Surrogate-model predictions

ML-estimated HSE06 predicts that a H_i interstitial beside Pd at a C site in beta-SiC has a neutral complex dissociation energy of 2.44 eV.

estimated HSE06 predicts that a Fe atom occupying an Al site paired with an extra, interstitial Ni atom in α-Al2O3 has a binding energy associated with Fe_Al(-1) + Ni_i(+1) → Fe_Al–Ni_i(0) of 1.32 eV.

ML-HSE06 predicts that a complex of interstitial O and a vacancy on the Hf sublattice at nearest-neighbour separation in monoclinic HfO2 (remark: shallow levels aren't counted) has a transition level for 0/-2 relative to the VBM of 1.98 eV.

ML-HSE06 gives Sc occupying one Al site directly beside C substituting for Al in w-AlN (remark: shallow levels aren't counted) a ε(+1/0) − E_V of 3.81 eV.

estimated HSE06 predicts that the Mn_i defect as a nearest neighbour of W on the Zr sublattice in monoclinic ZrO2 (remark: shallow levels aren't counted) has a charge transition level (+4/+3) below the conduction band minimum of 3.1 eV.